Learned estimates of DFT results for possibly hypothetical materials:

- LiZnP (F-43m): ML-HSE06 hybrid DFT electronic permittivity 8.3
- In0.25Ga0.75As0.6875Sb0.3125/In0.0625Al0.9375As on InP(001): ML-HSE06+SOC (remark: this method failed a lab check) hole barrier from the first layer into the second 0.71 eV
- ZrV7Zn12Cu14 (P-4m2): ML-r2SCAN meta-GGA predicted band gap 0.00 eV
- Ba3Zn6HfSi2 (R-3m): ML-r2SCAN meta-GGA energy of formation -0.27 eV/atom